Approximate values: calculated results with some random noise added.

Using approximate r2SCAN, we find that the migration energy barrier E_mig (for transport at least along [2 1 0]) for Ge migration by the vacancy mechanism in SiC (P63mc, 4H, on Si's site, paired with a vacancy of Si, charge 0, unpaired electrons: 2) is 5.2 eV.
Going by approximate HSE06, the E_bind (positive if bound) for neutral pair from neutral constituents for a complex of nitrogen replacing selenium and lithium replacing zinc (N_Se–Li_Zn) in sphalerite ZnSe should be 0.5 eV.
Approximate r2SCAN segregation energy from bulk GaN for the In₀.₂₅Ga₀.₇₅N/GaN(0001) heterojunction with an interfacial Bi_N defect (0.95×10¹⁴ per cm²): about -1.0 eV.
Going by approximate HSE06, the E_mig for 3D diffusion for interstitial manganese (Mnᵢ) diffusion in GaAs (F4̄3m, zinc-blende, charge state +1, unpaired electrons: 4) should be about 0.44 eV.
The approximate r2SCAN prediction for the (+/3+) defect level above the top of the valence band of a complex of tantalum replacing hafnium and sulfur replacing oxygen (Ta_Hf–S_O) in monoclinic HfO₂ (P2₁/c) (remark: a level of S_O–Ta_Hf may be missing) is about 1.07 eV.
With approximate r2SCAN, the solute segregation energy ΔE_seg referenced to a bulk-like site in Si for Cl_i at the Si₀.₇₅Ge₀.₂₅/Si(001) heterointerface (1.69×10¹⁴ per cm²) (remark: the alloy is an ordered stand-in) is 0.0 eV.
For a system consisting of an oxygen divacancy (V_O–V_O) in B4 ZnO, the approximate HSE06 metastable (2+/3+) defect level above the top of the valence band is 0.73 eV.
Method: approximate r2SCAN+rVV10; property: Wad (unrelaxed); structure: ML InSe on a Cu(111) electrode; value: 0.59 J m-2.
Approximate HSE06 predicts the segregation energy from bulk GaAs for Cu_i at the AlAs/GaAs(001) heterointerface (1.56×10¹⁴ per cm²) to be about -0.13 eV.
[approximate HSE06] The relative energy for Ga-site substitution in the fourth In₀.₅Ga₀.₅P atomic layer (main interface site = 0) for Fe_Al, Fe_Ga or Fe_In at the In₀.₅Al₀.₅P/In₀.₅Ga₀.₅P(001) interface (1.55×10¹⁴ per cm²) is 0.1 eV.
The short answer is that the approximate r2SCAN GB segregation energy at the energetically preferred site for Cr dissolved in Mo at 550 K is about -0.72 eV.
Using approximate r2SCAN+rVV10 with HSE06 band edges, we find that the valence band offset (Ge relative to PbTiO₃) for Ge(100) (Fd3̄m) deposited on PbTiO₃(100) (P4mm) is 2.5 eV.
Density functional theory with approximate r2SCAN+rVV10 with HSE06 band edges puts the conduction band offset (GaP relative to K₂S) for GaP(110) (F4̄3m) deposited on K₂S(110) (Fm3̄m) at 0.86 eV.
The entry for a complex of zinc on a lattice site and tellurium on a lattice site (Zn_Si–Te_Si) in diamond cubic Si (Fd3̄m) records the approximate r2SCAN E_rel (lowest found at r = 5.45 Å, q = 0, zero at the nearest pair) as 1.4 eV.
The intergranular segregation free energy that approximate r2SCAN assigns to Co dissolved in W at 900 K is about -1.1 eV.
Note on a complex of the carbon self-interstitial and beryllium on a lattice site (Cᵢ–Be_C) in C (Fd3̄m) (remark: Be_C–C_i(+2) has rearranged away from the named sites; Be_C–C_i(0) has rearranged away from the named sites): (0/2+) defect level below the bottom of the conduction band with approximate HSE06 is about 2.47 eV.
For a complex of the carbon interstitial and antimony on a lattice site (Cᵢ–Sb_Si) in diamond cubic Si (Fd3̄m), the approximate r2SCAN (+/2+) defect level above the top of the valence band is about -0.33 eV.
According to approximate PBE0, the E_bind (positive if bound) for (Hᵢ-Hᵢ)⁰ formed from Hᵢ⁻ + Hᵢ⁺ for a complex of the hydrogen interstitial and the hydrogen interstitial (Hᵢ–Hᵢ) in h-BN (P6₃/mmc) equals 3.1 eV.
